- amorphous GeAsTeSe (atomic ratio Ge:As:Te:Se = 5:11:14:70): ML-DFT-HSE06 (remark: a learned potential made the glass) estimated band gap excluding tail states 1.90 eV
- amorphous Si–La–O (22.4 at.% Si, 13.1 at.% La and 64.5 at.% O): ML-DFT-r2SCAN (remark: a learned potential made the glass) estimated band gap including tail states 4.56 eV
- amorphous Si60O40 oxynitride with 26% N: ML-DFT-r2SCAN (remark: a learned potential made the glass) estimated band gap including tail states 3.71 eV
- amorphous GeAsTeSe (atomic ratio Ge:As:Te:Se = 34:16:31:19): ML-DFT-HSE06 (remark: a learned potential made the glass) estimated band gap excluding tail states 1.46 eV
- amorphous AlSbSe (atomic ratio Al:Sb:Se = 27:26:47): ML-r²SCAN+D3 (remark: a learned potential made the glass) estimated band gap excluding tail states 1.68 eV
- amorphous Si–La–Ti–O (21.2 at.% Si, 11.6 at.% La, 2.5 at.% Ti and 64.7 at.% O): ML-DFT-r2SCAN (remark: a learned potential made the glass) estimated band gap including tail states 3.74 eV
- amorphous GeSbTeSe (atomic ratio Ge:Sb:Te:Se = 32:17:36:15): ML-DFT-HSE06 (remark: a learned potential made the glass) estimated band gap excluding tail states 1.32 eV
- amorphous Ti–La–Si–O (18.2 at.% Ti, 9.4 at.% La, 7.3 at.% Si and 65.1 at.% O): ML-DFT-r2SCAN (remark: a learned potential made the glass) estimated band gap including tail states 3.23 eV
- amorphous As20Ga7Ge5Te68: ML-r²SCAN+D3 (remark: a learned potential made the glass) estimated band gap excluding tail states 0.97 eV
- amorphous SiSe (atomic ratio Si:Se = 13:87): ML-DFT-HSE06 (remark: a learned potential made the glass) estimated band gap excluding tail states 2.40 eV
- amorphous Si–Sc–Al–O–N (30.7 at.% Si, 4.2 at.% Sc, 3.5 at.% Al, 38.8 at.% O and 22.8 at.% N): ML-DFT-HSE06 (remark: a learned potential made the glass) estimated band gap including tail states 4.25 eV
- amorphous Li40As13Se47: ML-DFT-HSE06 (remark: a learned potential made the glass) estimated band gap excluding tail states 2.66 eV